Provenance: each value below was estimated by a machine-learned model emulating the named method, and none was calculated or measured. Some random noise has been added.

The ML-HSE06 number for the Eb for neutral defects (energy cost of separating the pair) of Se_O-Cu_Sn in rutile tin dioxide (#136) is 1.6 eV.
Estimated binding energy (neutral defects, energy released on pairing) for arsenic incorporated on the sulfur sublattice next to the nitrogen interstitial (As_S–N_i) in 2H-MoS2 (ML-HSE06): about 1.65 eV.
The short answer is that the ML-HSE06 E_b (energy cost of separating the pair) for neutral defects for a Pd–Bi defect pair (Pd_i–Bi_W) in 2H-WS2 (P6_3/mmc, #194) is about 1.5 eV.
ML-HSE06 puts the binding energy (positive if they attract) (between neutral defects) for an aluminum–carbon defect pair (Al_i–C_S) in 2H-MoS2 (P63/mmc, No. 194) at 1.73 eV.
Property: pairing energy (positive = bound) for neutral pair from neutral constituents; system: a complex of interstitial copper and interstitial sulfur in zinc telluride (ZnTe); ML-HSE06 value: about 1.9 eV.
ML-HSE06 | a silver atom occupying an indium lattice site neighboring a palladium interstitial in bixbyite In₂O₃ (Ia3̄) | E_bind for neutral defects (energy released on pairing) | 2.84 eV
The entry for a defect pair in ML MoSe2 with an extra Mo atom on the monolayer next to a single C atom replacing Se (remark: all defects neutral) records the ML-HSE06 defect-defect binding energy as 1.9 eV.
The predicted E_bind (energy cost of separating the pair) for neutral pair from neutral constituents for As on O's site next to Sc on Sn's site in rutile SnO2 (P42/mnm), using ML-HSE06, is 0.7 eV.
Method: ML-HSE06; property: binding energy E$_{b}$ (energy cost of separating the pair) for neutral defects; structure: interstitial Ni next to interstitial Zn in wurtzite GaN (P63mc); value: 1.92 eV.
When a vacancy of O next to F on O's site in ZrSiO4 (I41/amd) is treated with ML-HSE06, the binding energy (neutral pair from neutral constituents, energy cost of separating the pair) is 0.75 eV.
